Ag4MnGe2S7 [Cc], interstitial H / an ML model of the study of a defect (r2SCAN, against HSE06's band edges) (remark: further charges may be stable) / ΔH_f of the defect at E_F = E_VBM + E_g/2 in its most favorable growth limit: 1.21 eV
Sr2Tb3Pa2NbO14 [P2], interstitial O / ML-HSE06 hybrid DFT (remark: further charges may be stable; 4f levels left out) / acceptor ionization energy (0/-1): 1.97 eV
C15H14InNOS [P-1] / ML-r2SCAN+rVV10 / effective mass of electrons: 6.0 m_0
Pm-3m PrMg(110) on R-3m Bi2Te2S(0001) / ML-r2SCAN+rVV10 (remark: this method failed a lab check) / work of separation per unit area: 1.47 J m⁻²
Cu4SnGeO8 [I41/amd] / ML-r2SCAN+U / modulus of rigidity: 55 GPa
hafnium titanium antimonide (Hf3Ti2Sb3) [No. 193], (10-11) face / ML-r2SCAN meta-GGA / WF: 3.77 eV
In0.1875Ga0.8125P0.625Sb0.375/AlxGa1−xAs (x = 0.6875) heterostructure, pseudomorphic on GaP(110) / ML-HSE06 + SOC (remark: this method failed a lab check) / conduction band offset E_c(Al0.6875Ga0.3125As) − E_c(In0.1875Ga0.8125P0.625Sb0.375): 0.05 eV
ScZr2C3 [C2/m], (20-1) surface / an ML model of the study of adsorption in HSE06 (starting from r2SCAN's structures) / HSE06 adsorption energy of H: -1.50 eV